Machine-learning estimates, not calculations

- anatase titanium dioxide (space group I4<sub>1</sub>/amd, no. 141), O-vacancy-assisted migration of O-site Cl, 1+ charge state: estimated r²SCAN migration barrier 2.8 eV
- zinc telluride, interstitial Fe (Fe<sub>i</sub>) diffusion, 2+ charge state: estimated HSE migration barrier 0.59 eV
- zinc oxide, interstitial Zr (Zr<sub>i</sub>) diffusion, 2+ charge state: ML-predicted r²SCAN migration barrier 1.01 eV
- 2H-tungsten diselenide (space group P6<sub>3</sub>/mmc, no. 194), Ba<sub>W</sub>–N<sub>Se</sub> complex: ML-HSE binding energy (positive if they attract) (Ba_W(-2) + N_Se(-1) → Ba_W–N_Se(-3)) -0.19 eV
- gallium nitride, Br<sub>N</sub>–S<sub>N</sub> complex: ML-estimated HSE (remark: shallow levels aren't counted) transition level above valence band (+3/+1) 2.53 eV
- aluminum nitride, V<sub>Al</sub>–Be<sub>i</sub> complex: ML-predicted HSE binding energy (positive if they attract) (Fermi level at the conduction band's bottom) 2.16 eV
- MgO (space group Fm-3m), Br migration by the interstitial mechanism, rock-salt, charge +3: ML-r²SCAN migration barrier 2.08 eV
- tetragonal tin monoxide (space group P4/nmm, no. 129), interstitial Pd (Pd<sub>i</sub>) diffusion, 1+ charge state: ML-estimated r²SCAN migration barrier 0.62 eV